Rough figures, taken from calculations and perturbed at random.

What does approximate r2SCAN+rVV10 with HSE06 band edges give for the conduction-band edge of AlP above that of Ag2GeS3 of AlP(110)/Ag2GeS3(100)? 0.5 eV.
Using approximate r2SCAN with HSE06 band edges, we find that the electron injection barrier for the ZnO(0001)/AuCu interface (remark: this method failed its lab check) is about -0.21 eV.
For S in place of Ge or Si at the interface of Si0.5Ge0.5 on Si(111) (1.95×10¹⁴ per cm²) (remark: the alloy is an ordered stand-in), the segregation energy relative to bulk silicon at the approximate DFT-HSE06 level of theory is about -0.03 eV.
For vacancy-mediated germanium diffusion on the rhodium sublattice in fcc rhodium, approximate DFT-r2SCAN gives the vacancy formation energy E_f as about 2.04 eV.
What does approximate r2SCAN (Ansatz, on a learned potential's structure, mesh ang: 32) give for the per-defect segregation energy of a Σ17(410) grain boundary in Cu, second form, with C in hole 2? about -0.5 eV.
The approximate DFT-r2SCAN value of the work of separation with slabs frozen at the interface geometry for Ta on amorphous HfO2 (remark: a learned potential made the glass) is about 3.43 J m⁻².
For a defect pair of a lanthanum-site vacancy and an oxygen-site vacancy (V_{La}–V_{O}) in rhombohedral lanthanum aluminate, approximate PBE0 gives the pairing energy for V_{La}′′ + V_{O}•• -> (V_{La}-V_{O})× (positive = bound) as about 0.57 eV.
The approximate DFT-HSE06 (2+/3+) level relative to the valence band maximum for C on Al's site next to Y on Al's site in α-Al2O3 (R-3c) (remark: the host may rearrange around C_Al–Y_Al(+3)) is 0.29 eV.
What does approximate r2SCAN (VASP, relaxed, spin orbit: False) give for the change in electron Schottky barrier height of the In_Si defect coordinated to 1 Zr and 4 Si at site 4 in plane 2 of Si/a-Zr0.50Si0.50 junction sample 3? 0.27 eV.
The approximate DFT-HSE06 data give the migration barrier in all three dimensions for B migration by the vacancy mechanism in Ge (Fd-3m, diamond-cubic, on Ge's site, paired with a vacancy of Ge, charge -2, unpaired electrons: 1) (remark: The search reached its limit of time before it had tried every likely hop, so a lower path is likelier than usual; At the lowest form or the saddle a carrier is only weakly bound, and spreads over much of the supercell) as about 2.55 eV.
